OsC$_3$O$_3$I$_2$ (P6$_3$mc) / ML-HSE06 (remark: without LO-TO splitting) / highest zone-center phonon: 2103 cm-1
Ag$_2$Sc$_2$P$_2$O$_9$ (P$\bar{1}$) / ML-HSE06 (remark: without LO-TO splitting) / highest zone-center phonon: 1112 cm-1
Nd2Pt2O7 (Fd-3m) / ML-r2SCAN+U (remark: without LO-TO splitting) / highest zone-center phonon: 656 cm-1
Ba2Zn3Ni4F18 (Pmn21) / ML-r2SCAN+U (remark: without LO-TO splitting) / highest zone-center phonon: 533 cm-1
TiAs$_{12}$O$_{20}$ (I23) / ML-HSE06 (remark: without LO-TO splitting) / highest zone-center phonon: 857 cm-1
YCe$_2$Na$_3$Te$_4$Se$_2$ (Pnma) / ML-r2SCAN+rVV10 (remark: without LO-TO splitting) / highest zone-center phonon: 203 cm-1
FeVGe (I$\bar{4}$m2) / ML-r2SCAN (remark: without LO-TO splitting) / highest zone-center phonon: 289 cm-1
Ti$_2$Na$_5$CsSbClF$_{16}$ (P1) / ML-r2SCAN (remark: without LO-TO splitting) / highest zone-center phonon: 611 cm-1